Surrogate-model predictions

1. hexagonal GaN, Si-Cl pair (Si(Ga)–Cl(i)): ML-predicted HSE06 Eb for neutral defects (positive = bound) 1.27 eV
2. monoclinic HfO2 (space group P2_1/c), Al-Mo pair (AlHf–MoHf): ML-estimated HSE06 Eb for Fermi energy at mid-gap (positive = bound) 0.49 eV
3. quartz (SiO2) (space group P3_221), Al-Li pair (Al(Si)–Li(i)): estimated HSE06 Eb for Al(Si)′ + Li(i)′ -> (Al(Si)-Li(i))′′ (positive = bound) -0.27 eV
4. SiC (space group F-43m), Si-vacancy-assisted migration of Si-site S, 3C, -2 charge state: ML-predicted r2SCAN migration barrier 4.37 eV
5. Al2O3 (space group C2/m), Al-vacancy-assisted migration of Al-site K, θ-phase, -5 charge state: ML-estimated r2SCAN migration barrier 2.84 eV
6. zinc-blende GaAs, Se-Na pair (Se(As)–Na(i)): surrogate HSE06 Eb for Se(As)^• + Na(i)^• -> (Se(As)-Na(i))^•• (positive = bound) -0.4 eV